ML-DFT-r2SCAN gives a (011)-oriented surface of GaGe2Si4As [Pmm2, no. 25] (from the bulk band edges) a VBM depth below vacuum of 4.85 eV. ML-r2SCAN+rVV10 gives a (22-43)-oriented surface of KLi2AsBr6 [R-3, no. 148] (from the bulk band edges) a VBM depth below vacuum of 6.51 eV. ML-DFT-HSE06 predicts that a (1-10)-oriented surface of RbCON4H [P-1, no. 2] (from the bulk band edges) has a VBM depth below vacuum of 6.07 eV. ML-r2SCAN+rVV10 predicts that a (011)-oriented surface of scandium thiophosphate (ScPS4) [P-1, no. 2] (from the bulk band edges) has a VBM depth below vacuum of 6.71 eV. ML-DFT-HSE06 gives a (111)-oriented surface of ReSi7O16 [P1, no. 1] (from the bulk band edges) a VBM depth below vacuum of 7.37 eV. ML-DFT-HSE06 gives a (31-2)-oriented surface of Y2SnS4 [C2/m, no. 12] (from the bulk band edges) a VBM depth below vacuum of 4.94 eV. ML-r2SCAN+U gives a (1-11)-oriented surface of GeW2O7 [P1, no. 1] (from the bulk band edges) a VBM depth below vacuum of 7.01 eV. ML-DFT-HSE06 predicts that a (121)-oriented surface of C23H16 [P-1, no. 2] (from the bulk band edges) has a VBM depth below vacuum of 5.52 eV. ML-DFT-r2SCAN gives a (100)-oriented surface of GdTa4Te4H2O23 [P2, no. 3] (from the bulk band edges) a VBM depth below vacuum of 6.88 eV. ML-DFT-HSE06 predicts that a (01-12)-oriented surface of MgGa2SnO6 [R3, no. 146] (from the bulk band edges) has a VBM depth below vacuum of 7.89 eV. ML-r2SCAN+rVV10 predicts that a (001)-oriented surface of Cs2ErInBr6 [C2/c, no. 15] (from the bulk band edges) (remark: 4f levels left out) has a VBM depth below vacuum of 5.56 eV. ML-DFT-HSE06 predicts that a (11-1)-oriented surface of NiHf3S6 [C2/m, no. 12] (from the bulk band edges) has a VBM depth below vacuum of 5.66 eV.